Task: estimate the ML-r2SCAN+rVV10 result for Tl₃YTe₃ (P2₁/m, No. 11).
Answer: predicted energy gap 0.8 eV